Surrogate-model predictions

We ran ML-estimated DFT-HSE06 on In_Zr-Ca_Zr in monoclinic ZrO₂ [No. 14] (remark: shallow levels aren't counted) and found that its transition level above valence band (-1/-3) is 1.67 eV. When Hf on Al's site next to Y on Al's site in alpha-Al2O3 [R-3c] is calculated with ML-predicted DFT-HSE06 (remark: shallow levels aren't counted), the transition level above valence band (+2/+1) is 0.12 eV. When Oᵢ-F_Si in 4H-SiC [No. 186] is calculated with ML-predicted DFT-HSE06 (remark: shallow levels aren't counted), the transition level above valence band (0/-1) is 2.25 eV. We ran surrogate DFT-HSE06 on W_C-Mo_C in cubic diamond (C) (remark: shallow levels aren't counted) and found that its transition level above valence band (-1/-2) is 5.01 eV. We ran ML-estimated DFT-HSE06 on Feᵢ-Feᵢ in Si (remark: shallow levels aren't counted) and found that its transition level above valence band (+2/+1) is 0.39 eV. We ran estimated DFT-HSE06 on Ta on Hf's site next to W on Hf's site in monoclinic HfO2 [P21/c] (remark: shallow levels aren't counted) and found that its transition level above valence band (+2/+1) is 3.28 eV. We ran ML-predicted DFT-HSE06 on Cd_Zr-Al_Zr in monoclinic ZrHfO₄ [No. 7] (modeled as an ordered alloy) (remark: shallow levels aren't counted) and found that its transition level above valence band (-1/-3) is 1.68 eV. When La on Al's site next to Si on Al's site in wurtzite AlN [P63mc] is calculated with ML-predicted DFT-HSE06 (remark: shallow levels aren't counted), the transition level above valence band (+1/0) is 5.33 eV.